Surrogate-model predictions

## m-HfO2, vacancy-Cu pair (v_O–Cu_i)
ML-predicted HSE06 results
pair binding energy (energy cost of separating the pair) for Fermi level at the conduction band minimum: 1.47 eV

## monoclinic ZrO2 (space group P21/c), Be-C pair (BeZr–CO)
surrogate HSE06 results
pair binding energy (energy cost of separating the pair) for Be_Zr (q = -2) + C_O (q = +6) -> (Be_Zr–C_O) (q = +4): 4.65 eV

## 4H-SiC, Mn-Sc pair (MnSi–ScSi)
estimated HSE06 results
pair binding energy (energy cost of separating the pair) for neutral pair from neutral constituents: 1.1 eV

## diamond cubic Si (space group Fd-3m), Bi-Pd pair (BiSi–PdSi)
surrogate HSE06 results
pair binding energy (energy cost of separating the pair) for Bi_Si (q = +1) + Pd_Si (q = 0) -> (Bi_Si–Pd_Si) (q = +1): 0.22 eV

## monoclinic Ga2O3, F-Sr pair (FO–SrGa)
ML-estimated HSE06 results
pair binding energy (energy cost of separating the pair) for Fermi level at the host's own trapped hole's level: 0.29 eV

## hexagonal GaN, Lu-Ti pair (LuGa–TiGa)
ML-estimated HSE06 results
pair binding energy (energy cost of separating the pair) for neutral pair from neutral constituents: 0.14 eV

## alpha-Al2O3 (space group R-3c), Fe on Al's site next to Fe on Al's site
estimated HSE06 results
pair binding energy (energy cost of separating the pair) for neutral pair from neutral constituents: 0.29 eV